formula, symmetry, method, result
ordered ScTi0.25Zr0.75N2, "C2/m, no. 12", ML-r²SCAN, cohesive energy 6.84 eV/atom
Gd3Au3Sb4, P-3m1, ML-r2SCAN+rVV10, gap slope with pressure -1 meV/GPa